{"compound": "monoclinic C11H9PS4", "space_group": "#10", "method": "ML-r2SCAN+rVV10", "formation energy [eV/atom]": 0.03}
{"compound": "a-Al2O3-SnO2-GeO2 (molar ratio 30.7:43.1:26.1)", "method": "ML-r2SCAN+rVV10", "remark": "a learned potential made the glass", "formation energy [eV/atom]": -2.34}
{"compound": "ReSeS", "space_group": "R3m", "system": "F on S's site, in the growth that favours it most", "method": "ML-r2SCAN+rVV10 with HSE06 band edges", "remark": "further charges may be stable", "formation energy ΔEf with the Fermi level at the center of the bandgap [eV]": 1.85}
{"compound": "Ti5Sn2N3", "space_group": "R-3m", "method": "ML-PBEsol", "electron-phonon resistivity at 300 K [μΩ cm]": 29.0}
{"compound": "tetragonal intermetallic RbSc3Fe2Sn", "space_group": "#139", "method": "ML-r2SCAN", "G [GPa]": 19.0}
{"compound": "CaGeB₄S₉", "space_group": "Cmc2₁", "system": "substitutional dysprosium impurity at the germanium site", "method": "ML-HSE06", "remark": "further charges may be stable; 4f levels left out", "(0/+1) donor level above the valence band [eV]": 0.54}
{"compound": "cubic YMg(110)/trigonal CaMg2As2(0001) interface", "method": "ML-r2SCAN+rVV10 with HSE06 band edges", "remark": "this method failed a lab check", "Schottky barrier to the conduction band [eV]": 0.55}
{"compound": "monoclinic CsUP3O11", "space_group": "#14", "method": "ML-r2SCAN", "effective mass of electrons [mₑ]": 42}
{"compound": "Ba4Th3InO11", "space_group": "P63/mmc", "method": "ML-r2SCAN", "high-frequency dielectric constant ε∞": 4.20}
{"compound": "CsRb2VSe3S", "space_group": "Cmc21", "method": "ML-r2SCAN+rVV10, without spin-orbit coupling, averaged at 300 K, over all directions", "mean hole effective mass mh* [mₑ]": 2.31}
{"compound": "Cs2PtF6", "space_group": "P-3m1", "method": "ML-r2SCAN", "G [GPa]": 11.8}
{"compound": "interface of K0.5Ag0.5NbO3 with NaSbO3, pseudomorphic on PrScO3(001)", "method": "an ML model of a dielectric-dependent hybrid + spin-orbit coupling", "remark": "this method failed a lab check", "valence band lineup (first layer measured from the second layer) [eV]": 0.83}
{"compound": "cubic copper gold telluride Cu7Au36Te22", "space_group": "#225", "system": "pair of Au_Cu and Cu_Au antisite defects, charge: 0", "method": "ML-r2SCAN+rVV10", "site-exchange energy for two neighboring atoms [eV]": 0.23}
{"compound": "orthorhombic KP4N7", "space_group": "#62", "method": "ML-r2SCAN", "effective mass of electrons [mₑ]": 0.97}
{"compound": "amorphous Hf0.7Al0.3O1.13N0.48 on a 4H-SiC substrate", "method": "ML-r2SCAN with hybrid band edges", "remark": "a learned potential made the glass; this method failed a lab check", "conduction band offset (barrier for electrons) [eV]": 0.35}
{"compound": "trigonal TiSe2(0001)/pyrochlore La2Zr2O7(110) interface", "method": "ML-r2SCAN+rVV10 with HSE06 band edges", "remark": "this method failed a lab check", "Schottky barrier to the conduction band [eV]": 4.09}
{"compound": "triclinic Ba6Nb4CdFeO18", "space_group": "#2", "method": "ML-r2SCAN", "G [GPa]": 61}
{"compound": "Re(0001) on SiC(110) (zinc blende structure)", "method": "ML-r2SCAN+rVV10", "remark": "this method failed a lab check", "interfacial cleavage energy [J m-2]": 3.95}
{"compound": "monoclinic Cu2HgSnSSe3", "space_group": "#8", "system": "V_Cu (q = 0) center, Cu-rich", "method": "ML-r2SCAN+rVV10", "defect formation enthalpy ΔHf [eV]": 0.41}
{"compound": "monoclinic Hg3Te2IBr(010) surface", "space_group": "#12", "method": "ML-r2SCAN+rVV10", "surface energy γ [J m-2]": 0.26}
{"compound": "orthorhombic intermetallic Y6Au5Pt", "space_group": "#71", "method": "ML-r2SCAN", "plasma frequency [eV]": 4.85}
{"compound": "trigonal intermetallic Pd2Au7", "space_group": "#162", "method": "ML-r2SCAN", "formation energy [eV/atom]": -0.05}
{"compound": "Y8GaP3Se4", "space_group": "R-3m", "method": "ML-r2SCAN", "plasma frequency [eV]": 3.43}
{"compound": "interface of β-Al0.5Ga1.5O3 with β-Al1.5In0.5O3, pseudomorphic on β-Al0.25Ga1.75O3(−201)", "method": "an ML model of a dielectric-dependent hybrid + spin-orbit coupling", "remark": "this method failed a lab check", "valence band lineup (first layer measured from the second layer) [eV]": 0.01}
{"compound": "tetragonal Ag2ZnGeS4", "space_group": "#82", "method": "ML-r2SCANh", "ε(0)": 8.6}
{"compound": "orthorhombic Li2CdSiO4", "space_group": "#31", "system": "N_O center", "method": "ML-r2SCAN with HSE06 band edges", "remark": "further charges may be stable", "(−1/0) acceptor level above the valence band [eV]": 2.73}
{"compound": "CsLiTe", "space_group": "P63/mmc", "method": "ML-HSE06", "estimated band gap [eV]": 2.92}
{"compound": "monoclinic magnesium molybdenum oxide MgMoO", "space_group": "#7", "method": "ML-LDA", "bulk modulus K [GPa]": 177}
{"compound": "In0.3125Ga0.6875P/Al0.9375Ga0.0625As on GaP(110)", "method": "ML-HSE06 + spin-orbit coupling", "remark": "this method failed a lab check", "valence band lineup (first layer measured from the second layer) [eV]": 0.00}
{"compound": "interface of KTaO3 with Ba0.5Pb0.5SnO3, pseudomorphic on BaSnO3(001)", "method": "an ML model of a dielectric-dependent hybrid + spin-orbit coupling", "remark": "this method failed a lab check", "valence band lineup (first layer measured from the second layer) [eV]": 0.09}
{"compound": "interface of SrSnO3 with YGa0.25Lu0.75O3, pseudomorphic on YGa0.25Lu0.75O3(001)", "method": "an ML model of a dielectric-dependent hybrid + spin-orbit coupling", "remark": "this method failed a lab check", "conduction band lineup (second layer measured from the first layer) [eV]": 2.67}
{"compound": "interface of InAs0.375P0.625 with GaSb, pseudomorphic on InP(001)", "method": "ML-HSE06 + spin-orbit coupling", "remark": "this method failed a lab check", "conduction band lineup (second layer measured from the first layer) [eV]": 0.74}